ML-r2SCAN gives Ca32Al7Ga4Ir (No. 216) a DOS at the Fermi level (SOC included) of 0.543 per eV per atom.
ML-r2SCAN gives KZn2(AlTe3)F2 (No. 2) an electronic polarizability αe of 30.9 Å³ per formula unit.
ML-r2SCAN+rVV10 predicts that Zn6SiSe4S5 (P42/mmc) has a predicted band gap in the presence of spin-orbit coupling of 1.45 eV.
ML-r2SCAN gives Y3Pt8Cu (No. 160) an optical absorption per unit volume of a small spherical particle in water between 700 and 1350 nm of 5.52 μm²/μm³.
ML-r2SCAN gives VRh5Pt6 (No. 71) a predicted band gap in the presence of spin-orbit coupling of 0.00 eV.
ML-r2SCAN predicts that Ni4Ga3 (No. 148) has an imaginary dielectric function ε2 (interband only) at 1 eV of 20.8.
ML-r2SCAN+rVV10 predicts that SnO2(100) (P4_2/mnm)/SrAu2O4(110) (I4_1/a) has a dipole potential step across the interface of 1.12 eV.
ML-r2SCAN predicts that Mg2RuZn3 (No. 166) has an imaginary dielectric function ε2 (interband only) at 2 eV of 17.9.
ML-r2SCAN gives Mg2Re (P63/mmc) a lowest free-carrier plasma energy of 3.23 eV.
ML-r2SCAN gives Ca2Co3ZnSn4 (P-4m2) a dip position in the reflection spectrum of 464 nm.
ML-r2SCAN shifted to the HSE06 gap predicts that KZrNbO5 (No. 15) has a double refraction for 589 nm light of 0.075.
ML-r2SCAN gives TiVWRh9 (P-3m1) a ρ of 12.2 g/cc.
ML-r2SCAN gives Na2Mn2Te3Se (No. 162) a visible transmittance T_vis at a film thickness of 10 nm of 66.0 %.
ML-r2SCAN predicts that DyV5Al3 (No. 139) has a reflectance at the dip minimum of 50.7 %.
ML-r2SCAN+SOC gives Si12H9ClN4Pt (No. 15) a conduction-band spin-splitting constant α of 0.0000 eV Å.
ML-r2SCAN gives HfVZn2 (No. 123) an imaginary dielectric function ε2 (interband only) at 1.5 eV of 26.0.